Provenance: each value below was estimated by a machine-learned model emulating the named method, and none was calculated or measured. Some random noise has been added.

[surrogate HSE06] The binding energy (separated minus paired, all defects neutral) for one Na atom in an interstitial position adjacent to one P atom in place of a host In atom in InGaAs2 is 0.6 eV.
For a system consisting of α-Al2O3 containing substitutional Ga on the Al site and La substituting for Al as nearest neighbours, the surrogate HSE06 binding energy (cost of moving the two defects far apart, all species neutral) is about 0.6 eV.
In this work, the interfacial work of separation (both surfaces relaxed, impurity retained by the one that binds it more strongly) for A-type sesquioxide-type La2O3(0001) coated with Mo(110), with H at 0.20 monolayer coverage at the boundary (remark: not checked against measurements) at the surrogate r2SCAN level is 1.04 J/m2.
For reference, the surrogate HSE06 binding energy (drop in energy from two distant neutral defects to one neutral pair) for the 1NN complex of interstitial F with the Ni_i defect in Ge is about 0.7 eV.
We consider the 1NN complex of one Sc atom in an interstitial position with one Mo atom in place of a host Si atom in orthorhombic Si2N2O, for which the surrogate HSE06 binding energy (cost of moving the two defects far apart, all species neutral) is 5.22 eV.
For the interstitial trapping energy for the Zn4V cluster in Si (Fd-3m) with interstitial N attached (remark: all defects neutral), the surrogate HSE06 value is 1.5 eV.
Density functional theory with surrogate HSE06 puts the pairwise binding energy for the centre in cubic BN resulting from the capture of interstitial Ni by the B monovacancy (remark: all defects neutral) at about 11.5 eV.
Density functional theory with surrogate HSE06 puts the binding energy (separated minus paired, all defects neutral) for the Zr_i defect paired with a single Fe atom replacing Ga at nearest-neighbour distance in Ga2O3 (C2/m) at 1.85 eV.
For Fe at an interstitial site sitting between the Re film and the SiGe(110) surface (remark: an idealized interface), surrogate r2SCAN gives the segregation energy per atom (most stable interface position minus a position inside the semiconductor) as -2.5 eV.
The film-substrate work of separation (including relaxation, with the impurity remaining on the surface where it is more stable) for a layer of Ta(110) on a substrate of B-type pentoxide-type Ta2O5(100) with Mn at a dose of 7.5e14 cm^-2 sandwiched between them (remark: not checked against measurements), according to surrogate r2SCAN, is 1.9 J/m2.
The surrogate HSE06 data give the defect binding energy (pair and separate parts all uncharged, positive means bound) for substitutional Sb on the N site and substitutional S on the N site on neighbouring sites in BN (F-43m) as 0.2 eV.
Using surrogate HSE06, we find that the pair binding energy for SiGe, ordered as zinc blende (the real alloy is random) containing F at an interstitial site and an extra Sc atom between lattice sites as nearest neighbours (remark: all defects neutral) is about 1.38 eV.
The predicted best-site segregation energy (interface minus semiconductor interior) for an interface between Ta3Au (relaxed from COD 1510309) and Si(110) containing an interstitial Sc atom (remark: an idealized interface), using surrogate r2SCAN, is -3.68 eV.
